{"compound": "Ca2Si2As3P", "space_group": "C2, monoclinic", "method": "ML-r²SCAN", "CBM effective mass [m_e]": 0.56}
{"compound": "potassium niobium vanadium oxide KNbV2O8", "space_group": "Pnma, orthorhombic", "method": "ML-HSE", "predicted E_gap [eV]": 4.04}
{"compound": "indium gallium arsenide In3GaAs4", "space_group": "P-43m, cubic", "system": "As vacancy, under the most favorable growth conditions for the defect", "method": "ML-r²SCAN with HSE06 band edges", "remark": "further charges may be stable", "midgap formation energy [eV]": 1.84}
{"compound": "silver niobium oxide AgNb7O12", "space_group": "P21/c, monoclinic", "method": "ML-r²SCAN", "K0 [GPa]": 185}
{"compound": "zinc diphosphide (ZnP2)", "space_group": "P21/c, monoclinic", "system": "C-on-P substitution", "method": "ML-DD-RSH-CAM", "remark": "further charges may be stable", "(+/0) level relative to the valence band maximum [eV]": 0.12}
{"compound": "barium scandium silicide Ba3ScSi2", "space_group": "Immm, orthorhombic", "method": "ML-r²SCAN", "rigidity modulus [GPa]": 16.9}
{"compound": "C19H11NO2RuS", "space_group": "P-1, triclinic", "method": "ML-r²SCAN+rVV10", "rigidity modulus [GPa]": 5.9}
{"compound": "P4/nmm BiOI (001)/I-42d MgSiAs2 (001) stack", "method": "ML-r²SCAN+rVV10 with HSE06 band edges", "VBO (BiOI relative to MgSiAs2) [eV]": -1.61}
{"compound": "intermetallic Ta3Fe7NiPt", "space_group": "P3m1, trigonal", "system": "(01-14) slab", "method": "ML-r²SCAN", "work function φ [eV]": 4.33}
{"compound": "Te2O", "space_group": "Pc, monoclinic", "system": "(101) slab", "method": "ML-r²SCAN+rVV10", "surface energy σ [J m-2]": 0.28}
{"compound": "PbZr0.75Ti0.25O3/KNbO3 on LaAl0.75Sc0.25O3(001)", "method": "an ML model of a dielectric-dependent hybrid + spin-orbit coupling", "remark": "this method failed a lab check", "VBO (PbZr0.75Ti0.25O3 relative to KNbO3) [eV]": 1.15}
{"compound": "HfSrAgSbO6", "space_group": "F-43m, cubic", "method": "ML-r²SCAN", "high-frequency dielectric constant ε∞ (r2SCAN)": 4.18}
{"compound": "Ag2NiSnS4", "space_group": "I-4", "system": "Ag and Ni on each other's sites, charge: 0", "method": "ML-r²SCAN", "formation energy of a close antisite pair [eV]": 0.33}
{"compound": "Ca4In3CrAsSnO14", "space_group": "P1", "method": "ML-r²SCAN+U", "CBM effective mass [m_e]": 1.55}
{"compound": "Gd2UHfO8", "space_group": "P-1", "method": "ML-HSE", "optical dielectric constant": 4.50}
{"compound": "CuSnRh2Au4", "space_group": "P4/mnc", "method": "ML-r²SCAN", "plasma energy ħω_p [eV]": 4.63}